1. Cr3PdN [Pm-3m], (2 1 1) surface plane: ML-r²SCAN workfunction 3.97 eV
2. orthorhombic Nb2B3 (010)/cubic BaSnO3 (110), lattice match 2: ML-r2SCAN+rVV10 (remark: this method failed a lab check) work of separation per unit area 3.05 J/m2
3. Cr2GaTe4 [C2/m]: ML-r²SCAN ΔH_f -0.35 eV per atom
4. Cu2CdGeTeSe3 [Cm], neutral Cu monovacancy, Cu-rich: ML-r²SCAN defect formation enthalpy ΔH_f 0.15 eV
5. Mo-W-Mg amorphous alloy (14 at.% W and 12 at.% Mg, balance Mo): ML-r²SCAN (remark: a learned potential made the glass) formation energy E_f 0.39 eV per atom
6. RbAg2AsS4 [Ama2], As monovacancy: ML-HSE06 (remark: further charges may be stable) (-/0) level relative to the valence band maximum 1.29 eV
7. Ni-Mg-B amorphous alloy (7 at.% Mg and 6 at.% B, balance Ni): ML-r²SCAN (remark: a learned potential made the glass) formation energy E_f 0.05 eV per atom
8. Ti8NiSn2 [Cm], (0 0 1) surface plane: ML-r²SCAN workfunction 3.92 eV
9. Cs2RbK2ReO6 [C2/m]: ML-r2SCAN+U+rVV10 m_h 7.5 mₑ
10. Pm-3n W(110) on Cm AlGa3N4(010) [wurtzite (11-20)]: ML-r2SCAN+rVV10 (remark: this method failed a lab check) work of separation per unit area 3.30 J/m2
11. Ta6Fe8Co5Pt [P4/nmm]: ML-r²SCAN rigidity modulus 92 GPa
12. Ta3Co2PtPd [Cmmm], (1 1 0) surface plane: ML-r²SCAN surface energy γ 2.44 J/m2